Approximate values: calculated results with some random noise added.

Here the interface segregation energy with respect to a bulk-like site in In0.25Ga0.75As for the Si-on-Ga or Si-on-In substitutional defect at the interface of In0.25Ga0.75As on (001) GaAs (1.56 × 10¹⁴ atoms per square centimeter) is given by approximate HSE06 as about 0.07 eV.
Checked the approximate r2SCAN energy on the Ga site in the fifth atomic layer of GaN relative to the main interface site for In in place of Al or Ga at the interface of AlN on GaN(0001) (2.85×10¹⁴ per cm²) and got about 0.12 eV.
Modelling the fluorine-vacancy pair (F_O–V_Sr) in tetragonal SrTiO3 (remark: sensitive to the host's soft mode; the perfect host can distort, which the reference lacks; the host may rearrange around F_O–v_Sr(+2); a lower state of F_O–v_Sr(+2) may be missing; the host may rearrange around v_Sr(0)) with approximate HSE06, one finds that the pairing energy (positive if bound) for F_O[+1] + V_Sr[0] + h⁺ ⇌ (F_O–V_Sr)[+2] is 0.36 eV.
For the 2D heterostructure Bi2Te2S/MoSi2N4, the CBO (top layer − the bottom layer) at the approximate r2SCAN+rVV10 with HSE06 band edges level of theory is about -1.37 eV.
Based on approximate r2SCAN+rVV10, the work of interfacial separation for yttrium monosilicide (111)/sodium yttrium sulfide (10-14) (remark: this method failed a lab check: work of separation) is estimated at about 0.7 J m-2.
With the approximate HSE06 functional, the pairing energy (positive if bound) for neutral defects for the lutetium-lutetium pair (Lu_Hf–Lu_Hf) in m-HfO2 (remark: the host may rearrange around Lu_Hf–Lu_Hf(0)) works out to about 1.10 eV.
In the case of diffusion of interstitial vanadium in corundum Al2O3 (+2 charge state, unpaired electrons: 3), the [0 0 1] migration barrier from approximate HSE06 is 3.13 eV.
For titanium nitride (100)/Pm(0001), the approximate r2SCAN+rVV10 work of interfacial separation is about 2.1 J m-2.
Density functional theory with approximate r2SCAN+rVV10 with HSE06 band edges puts the CBO (film − the substrate) for cadmium oxide (100)/silica(001) [I-42d] at -5.44 eV.
In this work, the metastable (−1/−2) double acceptor level below the conduction band for the tin-zirconium pair (Sn_Hf–Zr_Hf) in m-HfO2 at the approximate HSE06 level is about 1.41 eV.
The table lists the approximate HSE06 migration barrier in all three dimensions for Si migration by the interstitial mechanism in SrTiO3 (I4/mcm, tetragonal, charge +4) as about 1.08 eV.
In approximate dielectric-dependent hybrid with spin–orbit coupling, the VBO (first layer − the second layer) associated with SrTiO3/AgNb0.75Sb0.25O3 on AgNb0.75Sb0.25O3(001) is -0.3 eV.
Entry for the Zn-on-Ga or Zn-on-In substitutional defect at the interface of In0.5Ga0.5As on (001) InP (1.43 × 10¹⁴ atoms per square centimeter): approximate HSE06 substitutional impurity energy on the gallium site in the bulk region of In0.5Ga0.5As, referenced to the principal interface site = -0.04 eV.
Entry for Ge/Al0.375Ga0.625As on Ge(110) (remark: this method failed a lab check: barrier for electrons): approximate HSE06 with spin–orbit coupling CBO (second layer − the first layer) = 0.18 eV.
The table lists the approximate HSE06 migration barrier in all three dimensions for diffusion of interstitial indium in rhombohedral LaAlO3 (+3 charge state) (remark: The lowest form distorts the whole of the smaller supercell, so paths through it had only the larger one's lighter search) as about 1.39 eV.
Method: approximate r2SCAN; property: ΔG_seg at grain boundaries; structure: arsenic in silver at 400 K; value: about -0.2 eV.
Based on approximate r2SCAN (VASP, unrelaxed), the impurity segregation energy from the bulk for wide sample 3 of the Si0.5Ge0.5/amorphous Ti0.50(Si,Ge)0.50 junction with Ge replaced by Se at site 5 of atomic plane 1 (neighbour shell of 3 Ti, 1 Ge and 1 Si) is estimated at about -3.00 eV.
